Machine-learning estimates, not calculations

According to ML-predicted r²SCAN+rVV10, HfSi (111) with a Ni (001) overlayer (remark: this method has passed no lab check, and failed one on pairs that react) has a work of interfacial separation per unit area of 4.51 J/m^2.
At the ML-predicted r²SCAN+rVV10 level, P63/mcm Sc5Ge3(10-10) on P42/mnm MgH2(100) (remark: this method failed a lab check: work of separation) shows an interface separation energy of 1.6 J/m^2.